Estimated by a model fitted to DFT

β-Ga₂O₃ (space group C2/m), calcium–silicon complex (CaGa–SiO) by estimated HSE06 → binding energy of the complex (energy cost of separating the pair) for Ca_Ga′ + Si_O•••• → (Ca_Ga–Si_O)••• 1.83 eV
AsGa, aluminum–magnesium complex (AlGa–MgGa) by ML-predicted HSE06 → binding energy of the complex (energy cost of separating the pair) for Fermi level in the middle of the gap -0.01 eV
sinoite (N₂OSi₂), manganese–nitrogen complex (Mnᵢ–Nᵢ) by ML-HSE06 → binding energy of the complex (energy cost of separating the pair) for neutral pair from neutral constituents 4.06 eV
2H-WSe2 (space group P63/mmc), Zn on W's site next to interstitial Se by ML-predicted HSE06 → binding energy of the complex (energy cost of separating the pair) for Zn_W′′ + Seᵢ× → (Zn_W–Seᵢ)′′ 0.16 eV
O₄SiZr (space group I4₁/amd), aluminum–chlorine complex (AlZr–ClO) by ML-predicted HSE06 (remark: shallow levels aren't counted) → (+/2+) defect level above the top of the valence band 0.26 eV
GaInO₄Zn (space group P2/m), titanium–vacancy complex (TiZn–VIn), ordered alloy structure by estimated HSE06 → binding energy of the complex (energy cost of separating the pair) for Fermi level at the conduction band minimum 2.09 eV
BAs (space group F-43m), Ca migration by the vacancy mechanism, zinc-blende, on B's site, paired with a vacancy of B, charge -2 by estimated HSE06 → migration barrier 3.73 eV
cubic diamond (C), nitrogen–lithium complex (N_C–Liᵢ) by ML-HSE06 → binding energy of the complex (energy cost of separating the pair) for Fermi level in the middle of the gap 0.92 eV
alpha-quartz GeO₂, scandium–chlorine complex (Sc_Ge–Clᵢ) by ML-HSE06 → binding energy of the complex (energy cost of separating the pair) for Sc_Ge′ + Clᵢ• → (Sc_Ge–Clᵢ)× 1.67 eV
monoclinic HfO₂ (space group P2₁/c), nitrogen–iron complex (N_O–Feᵢ) by ML-predicted HSE06 → binding energy of the complex (energy cost of separating the pair) for N_O′ + Feᵢ••• → (N_O–Feᵢ)•• 1.73 eV
4H-CSi, gold–vacancy complex (AuC–VC) by surrogate HSE06 (remark: shallow levels aren't counted) → (2−/−) defect level above the top of the valence band 2.8 eV
hcp Co, diffusion of the Y_Co-Vac_Co complex by ML-predicted r2SCAN → migration barrier 1.26 eV
CuAu-I ordered As₂GaIn, sodium–vacancy complex (NaGa–VAs), ordered alloy structure by ML-estimated HSE06 → binding energy of the complex (energy cost of separating the pair) for neutral pair from neutral constituents 1.8 eV
zinc-blende GaP (space group F-43m), Ta on Ga's site next to interstitial Ga by estimated HSE06 (remark: shallow levels aren't counted) → (2+/3+) defect level above the top of the valence band 0.66 eV
monoclinic O₂Zr (space group P2₁/c), arsenic–silicon complex (AsO–SiZr) by ML-predicted HSE06 → binding energy of the complex (energy cost of separating the pair) for As_O••• + Si_Zr× → (As_O–Si_Zr)••• 2.71 eV
α-Al₂O₃ (space group R3̄c), silver–hafnium complex (AgAl–HfAl) by surrogate HSE06 (remark: shallow levels aren't counted) → (0/+) defect level above the top of the valence band 0.91 eV